Calculated results with some random noise added

Crystal	Symmetry	Case	Theory	Result
zincblende AsGa	F-43m, No. 216	Cu–N complex (Cu_Ga–N_As)	approximate HSE06	association energy (EF at the CBM, > 0 is attractive) 0.1 eV
α-OSn	P4/nmm, No. 129	F–vacancy complex (F_O–V_Sn)	approximate HSE06	association energy ((F_O-V_Sn)′ formed from F_O^{•} + V_Sn′′, > 0 is attractive) 0.7 eV
alpha-GaN	-	Ge–Sn complex (Ge_Ga–Sn_Ga)	approximate HSE06	association energy (EF at midgap, > 0 is attractive) -0.5 eV
o-HfO2	Pca21, No. 29	Al–Ti complex (Al_Hf–Ti_Hf)	approximate HSE06	association energy ((Al_Hf-Ti_Hf)′′′ formed from Al_Hf′ + Ti_Hf′′, > 0 is attractive) -0.12 eV